Machine-learning estimates, not calculations

Ag (110)/BiSe$_2$ (10$\bar{1}$) stack / ML-predicted r2SCAN+rVV10 (remark: this method failed a lab check: work of separation) / work of separation 1.21 J/m²
Sr$_2$NI (10$\bar{1}$1)/La$_2$O$_2$S (01$\bar{1}$1) stack / ML-predicted r2SCAN+rVV10 / work of separation 0.53 J/m²
Ti$_2$AlN (10$\bar{1}$0)/PtCoO$_2$ (01$\bar{1}$2) stack / ML-predicted r2SCAN+rVV10 / work of separation 2.11 J/m²
hexagonal BN (0001)/Na$_2$S (111) stack / ML-predicted r2SCAN+rVV10 / work of separation 0.26 J/m²
CaS (100)/ZnGeAs$_2$ (100) stack / ML-predicted r2SCAN+rVV10 / work of separation 0.68 J/m²
Be (0001)/Sn (101) stack / ML-predicted r2SCAN+rVV10 / work of separation 1.39 J/m²
InTaO$_4$ (010)/MgV$_2$O$_6$ (001) stack / ML-predicted r2SCAN+rVV10 / work of separation 1.05 J/m²
Tc (0001)/LiTl (111) stack / ML-predicted r2SCAN+rVV10 / work of separation 2.42 J/m²
R-3m KLaO2(10-14) on Fm-3m RbCl(100) / ML-predicted r2SCAN+rVV10 / work of separation 0.34 J/m²
ZrC (100)/NbSb$_2$ (10$\bar{1}$) stack / ML-predicted r2SCAN+rVV10 / work of separation 1.28 J/m²
Rh (110)/cubic C (111) stack / ML-predicted r2SCAN+rVV10 (remark: this method failed a lab check: work of separation) / work of separation 4.69 J/m²
LaRu$_2$ (100)/ZrSe$_2$ (0001) stack / ML-predicted r2SCAN+rVV10 (remark: this method failed a lab check: work of separation) / work of separation 1.56 J/m²